Machine-learning estimates, not calculations

formula	theory	remark	W_sep [J/m^2]
Cmcm LaRh(010) on Pmmn RuB2(001)	ML-estimated r2SCAN+rVV10	-	2.9
tetragonal NbPd₃(112) on cubic FeCo(110)	ML-estimated r2SCAN+rVV10	-	4.36
orthorhombic InOF(101) on monoclinic BaBiO₃(010)	ML-estimated r2SCAN+rVV10	-	1.49
cubic ScPt(110) on tetragonal TiAlN₂(001) [rock salt (100)]	ML-estimated r2SCAN+rVV10	-	2.09
P42/mnm ZnF2(101) on R-3m MgCN2(11-20)	ML-estimated r2SCAN+rVV10	-	0.98
cubic Pd(110) on orthorhombic Pd₃S(001)	ML-estimated r2SCAN+rVV10	-	2.85
I4/mcm Ta2Ni(101) on Cmcm Pd3S(111)	ML-estimated r2SCAN+rVV10	-	4.73
cubic Ta(110) on rhombohedral PtTe(0001)	ML-estimated r2SCAN+rVV10	-	2.4
orthorhombic LaGaO₃(110) on orthorhombic LaFeO₃(110)	ML-estimated r2SCAN+rVV10	-	3.22
P6/mmm NbB2(0001) on P63/mmc NiSb(0001)	ML-estimated r2SCAN+rVV10	-	4.3
hexagonal ScB₂(101̄1) on cubic HfIr₃(110)	ML-estimated r2SCAN+rVV10	-	4.67
Pm-3m LaMg(110) on Fd-3m La2Zr2O7(110)	ML-estimated r2SCAN+rVV10	this method failed a lab check: work of separation	1.2